Surrogate-model predictions

When the lead(100) (Fm-3m)/gallium antimonide (110) (F-43m) interface is calculated with ML-predicted r2SCAN+rVV10 (remark: this method failed a lab check: work of separation), the ideal work of separation (W<sub>sep</sub>) is 0.59 J m-2.